According to ML-DFT (r2SCAN), Rh₂Ag₂Ga [C2/c] has a plasma energy of 3.49 eV.